ML estimates for possibly hypothetical materials (not first-principles results)

Calculations on Ru₃Ir/HfO₂ with ML-DFT-r2SCAN (remark: a learned potential made the glass; this method failed a lab check) yield an effective gate work function φ_m,eff of 4.44 eV.
Calculations on crystalline WZrC₂/Al₂O₃ with ML-DFT-r2SCAN (remark: a learned potential made the glass; this method failed a lab check) yield an effective gate work function φ_m,eff of 3.86 eV.
Calculations on crystalline Ti₃HfC₄/ZrO₂ with ML-DFT-r2SCAN (remark: a learned potential made the glass; this method failed a lab check) yield an effective gate work function φ_m,eff of 4.65 eV.
Calculations on crystalline Pt₃W/HfO₂ with ML-DFT-r2SCAN (remark: a learned potential made the glass; this method failed a lab check) yield an effective gate work function φ_m,eff of 4.82 eV.
Calculations on Zn3Mn on amorphous HfO2 with ML-DFT-r2SCAN (remark: a learned potential made the glass; this method failed a lab check) yield an effective gate work function φ_m,eff of 3.73 eV.
With ML-DFT-r2SCAN, we obtain for Ti3Au on amorphous Al2O3 (remark: a learned potential made the glass; this method failed a lab check) an effective gate work function φ_m,eff of 3.84 eV.
With ML-DFT-r2SCAN, we obtain for OsRu on amorphous ZrO2 (remark: a learned potential made the glass; this method failed a lab check) an effective gate work function φ_m,eff of 4.51 eV.
Calculations on crystalline MoZrN₂/SiO₂ with ML-DFT-r2SCAN (remark: a learned potential made the glass; this method failed a lab check) yield an effective gate work function φ_m,eff of 3.34 eV.
With ML-DFT-r2SCAN, we obtain for crystalline V₃Hf/Al₂O₃ (remark: a learned potential made the glass; this method failed a lab check) an effective gate work function φ_m,eff of 3.57 eV.
With ML-DFT-r2SCAN, we obtain for largely disordered ScTc on amorphous HfO2 with 2 O/nm² between them (remark: a learned potential made the glass; this method failed a lab check) an effective gate work function φ_m,eff of 3.53 eV.
With ML-DFT-r2SCAN, we obtain for BeTa on amorphous ZrO2 with 7 O/nm² between them (remark: a learned potential made the glass; this method failed a lab check) an effective gate work function φ_m,eff of 3.85 eV.
Calculations on largely disordered BeTi/ZrO₂ with ML-DFT-r2SCAN (remark: a learned potential made the glass; this method failed a lab check) yield an effective gate work function φ_m,eff of 3.67 eV.
With ML-DFT-r2SCAN, we obtain for crystalline TaPtN₂/HfSiO₄, interfacial oxygen 7 nm⁻² (remark: a learned potential made the glass; this method failed a lab check) an effective gate work function φ_m,eff of 5.76 eV.
Calculations on largely disordered Hf₃Pt/ZrO₂, interfacial oxygen 2 nm⁻² with ML-DFT-r2SCAN (remark: a learned potential made the glass; this method failed a lab check) yield an effective gate work function φ_m,eff of 3.59 eV.
Calculations on In₃Ti/HfO₂ with ML-DFT-r2SCAN (remark: a learned potential made the glass; this method failed a lab check) yield an effective gate work function φ_m,eff of 3.87 eV.
With ML-DFT-r2SCAN, we obtain for crystalline W₃MoN₄/HfO₂ (remark: a learned potential made the glass; this method failed a lab check) an effective gate work function φ_m,eff of 4.78 eV.
Calculations on Al3Cr on amorphous Al2O3 with ML-DFT-r2SCAN (remark: a learned potential made the glass; this method failed a lab check) yield an effective gate work function φ_m,eff of 3.65 eV.
Calculations on Be3Co on amorphous SiO2 with ML-DFT-r2SCAN (remark: a learned potential made the glass; this method failed a lab check) yield an effective gate work function φ_m,eff of 3.83 eV.
With ML-DFT-r2SCAN, we obtain for largely disordered CdZr/Al₂O₃ (remark: a learned potential made the glass; this method failed a lab check) an effective gate work function φ_m,eff of 3.65 eV.
Calculations on Mg3Hf on amorphous ZrO2 with ML-DFT-r2SCAN (remark: a learned potential made the glass; this method failed a lab check) yield an effective gate work function φ_m,eff of 3.52 eV.
Calculations on Ni₃Pt/HfSiO₄, interfacial oxygen 4.5 nm⁻² with ML-DFT-r2SCAN (remark: a learned potential made the glass; this method failed a lab check) yield an effective gate work function φ_m,eff of 5.66 eV.
Calculations on La3Mg on amorphous HfO2 with 7 O/nm² between them with ML-DFT-r2SCAN (remark: a learned potential made the glass; this method failed a lab check) yield an effective gate work function φ_m,eff of 3.32 eV.
With ML-DFT-r2SCAN, we obtain for IrV/SiO₂ (remark: a learned potential made the glass; this method failed a lab check) an effective gate work function φ_m,eff of 4.29 eV.
With ML-DFT-r2SCAN, we obtain for crystalline NbAlN₂/HfO₂ (remark: a learned potential made the glass; this method failed a lab check) an effective gate work function φ_m,eff of 3.92 eV.